formula; space group; case; functional; remark; result
amorphous SiO2/HfO2 with an oxide layer of 75% Pd and 25% Be; -; -; ML-r2SCAN; "a learned potential made the glass; this method failed a lab check; the HfO2 is largely crystalline"; threshold voltage shift -0.29 V
tetragonal Sc2TiPt3 intermetallic; No. 123; (110) face; ML-r2SCAN; -; WF 3.7 eV
HgCdS (37.5% Hg)/InAlSb (6.25% In), (001) orientation, at the in-plane lattice constant of GaAs; -; -; ML-HSE06 + spin-orbit coupling; this method failed a lab check; E_v(Hg0.375Cd0.625S) - E_v(In0.0625Al0.9375Sb) -1.7 eV
monoclinic Ba4Sb2Se13Sn2Zr2; No. 11; -; ML-r2SCAN+rVV10; -; estimated energy gap 0.7 eV
triclinic AgHfO7PSr; No. 1; -; ML-HSE06; -; high-frequency relative permittivity 3.8
monolayer WSSe (S side down) on Sb(0001); -; -; ML-r2SCAN+rVV10 with HSE06 band edges; this method failed a lab check; Schottky barrier Φ_n 0.3 eV
triclinic Ca2Ga2LaO8Y; No. 2; (101) face; ML-r2SCAN; -; γ_surf 1.1 J m⁻²
rhombohedral thallium chlorate (TlClO3); No. 160; -; ML-r2SCAN; -; CBM effective mass 0.8 m_0
Zr3Tl gate electrode on a-ZrO2; -; -; ML-r2SCAN; a learned potential made the glass; work of separation W_sep without relaxation 3.2 J m⁻²
tetragonal LaZn2Ga2 intermetallic; No. 139; (103) face; ML-RPBE; -; ΔE_O (RPBE) -1.1 eV
GaIn gate electrode on a-Al2O3, with 7 O/nm² at the interface; -; -; ML-r2SCAN; "a learned potential made the glass; this method failed a lab check"; effective workfunction Φ_eff 4.9 eV
Y4Si10Ge5; R-3m; -; ML-r2SCAN, quasi-harmonic to first order; -; average linear CTE at 300 K (r2SCAN) 9 ppm/°C
β-Lu2Si2O7(010)/tetragonal CuInS2(101) interface; -; -; ML-r2SCAN+rVV10 with HSE06 band edges; -; E_v(Lu2Si2O7) - E_v(CuInS2) -2.2 eV
tetragonal lutetium telluride Lu5Te; No. 123; (110) face; ML-r2SCAN+rVV10; -; WF 3.4 eV
InP/InAlAs (68.75% In), (001) orientation, at the in-plane lattice constant of GaAs; -; -; ML-HSE06 + spin-orbit coupling; this method failed a lab check; E_c(In0.6875Al0.3125As) - E_c(InP) 0.0 eV
orthorhombic tellurium disulfide (TeS2); No. 19; -; ML-r2SCANh; -; high-frequency relative permittivity 7.1